Wherever a method is named below, the value is a machine-learned estimate of what it would give, not a calculation or measurement. Some random noise has been added.

Within the ML-predicted r2SCAN+rVV10 approximation, the relaxed separation work for Ag(001) on HfC(001) with 4.7 atoms of P per square nanometre trapped beneath the film (remark: this method has passed no lab check, and failed one on pairs that react) takes the value about 1.17 J m-2.
The ML-predicted r2SCAN+rVV10 data give the interfacial work of separation (both surfaces relaxed, impurity retained by the one that binds it more strongly) for Ir(111) on KCl(001) with an amount of C equivalent to 0.80 ML trapped beneath the film (remark: this method failed a lab check: a work of adhesion's change between two substrates) as 0.5 J m-2.
What does ML-predicted hybrid DFT (HSE06) give for the binding energy of the complex (neutral defects, isolated defects minus complex) of a pair made of the Cl interstitial and the Pt interstitial in cubic ZnS? about 3.0 eV.
The ML-predicted DFT (r2SCAN) functional places the solute segregation energy (energy with the dopant at its preferred interface site less that with it in the semiconductor) for NiSi2 on Ge(100) with Zn at an interstitial site at the interface (remark: an idealized interface) at -2.2 eV.
Based on ML-predicted hybrid DFT (HSE06), the E$_{bind}$ for neutral defects (isolated defects minus complex) for a complex of silver at a substitutional site and vanadium at an interstitial site in diamond cubic silicon is estimated at 2.06 eV.
For the incremental binding energy (separate cluster and interstitial minus the combined complex, all neutral) for an extra Mn atom between lattice sites bound to the TeV complex in diamond-cubic germanium, the ML-predicted hybrid DFT (HSE06) value is 3.0 eV.
If you need the binding energy of the complex (positive if bound) for neutral defects for W at an interstitial site neighboring S substituting for O (Wᵢ–S_O) in rutile tin(IV) oxide, ML-predicted hybrid DFT (HSE06) gives 0.4 eV.
ML-predicted r2SCAN+rVV10 predicts the work of adhesion (energy per area to part the interface into relaxed surfaces, leaving the impurity where the energy is lower) for Si2N2O(110) coated with Sc(0001), with 1.4e15 H atoms per square centimetre at the boundary (remark: this method failed its lab check) to be 2.14 J m-2.
